README: all listed values are machine-learned estimates of what the stated method would give and should not be cited as calculations or measurements. Some random noise has been added.

For rhenium diboride-structured ReB2(10-10) coated with Ir(111), with 11.6 atoms of O per square nanometre at the boundary (remark: this method has passed no lab check, and failed one on pairs that react), the separation energy per unit area (after relaxation, impurity kept on the side that minimizes the energy) at the surrogate r2SCAN+rVV10 level of theory is 0.8 J m-2.
At the surrogate r2SCAN+rVV10 level, the impurity-modified work of separation for rock salt-structured VN(110) coated with Ir(001), with B at 11.3 atoms per nm² at the boundary (remark: this method has passed no lab check, and failed one on pairs that react) is 3.81 J m-2.
Density functional theory with surrogate r2SCAN meta-GGA puts the work of separation (relaxed separated slabs minus the joined interface, per unit area, with the impurity on its preferred side) for a film of Sn(100) on W5Si3-structured Mo5Si3(101) with F at 1.9 atoms per nm² at the interface (remark: not checked against measurements) at about 1.2 J m-2.
Turning to the Hf(0001)/Mo-terminated A15-structured Mo3Si(110) boundary decorated with 3.0e14 O atoms per square centimetre (remark: this method has passed no lab check, and failed one on pairs that react), the surrogate r2SCAN+rVV10 relaxed work of adhesion amounts to 3.7 J m-2.
The surrogate r2SCAN+rVV10 value of the work of separation (relaxed separated slabs minus the joined interface, per unit area, with the impurity on its preferred side) for Sb(0001)/MnP-structured NiGe(011) with 3.5 atoms of F per square nanometre between film and substrate (remark: this method has passed no lab check, and failed one on pairs that react) is 0.7 J m-2.
Based on surrogate r2SCAN meta-GGA, the relaxed work of separation (impurity left on the energetically preferred surface) for the Al(001)/B-terminated aluminium diboride-structured AlB2(0001) interface with 0.91 ML of B (remark: not checked against measurements) is estimated at 1.90 J m-2.
Note on the Ir(111)/rock salt-structured KCl(001) boundary decorated with a sheet density of 3.1e14 O atoms per cm² (remark: this method failed a lab check: a work of adhesion's change between two substrates): impurity-modified work of separation with surrogate r2SCAN+rVV10 is 0.6 J m-2.
The surrogate r2SCAN meta-GGA result for the work of separation (relaxed, with the impurity staying on whichever surface gives the lower energy) of CuZn(110) on C40-structured TaSi2(11-21) with 10.4 Al atoms per square nanometre trapped beneath the film (remark: not checked against measurements) is about 2.2 J m-2.
